Calculated results with some random noise added

BN (boron nitride) [No. 216], S_N–Si_B pair
functional: approximate hybrid DFT (HSE06)
binding energy Eb (S_N⁺ + Si_B⁺ -> (S_N-Si_B)²⁺, positive = bound): -2.29 eV